{"compound": "tetragonal V3Mn4Fe", "space_group": "P4/mmm, no. 123", "method": "ML-DFT-r2SCAN", "bare plasma frequency ωpl [eV]": 3.9}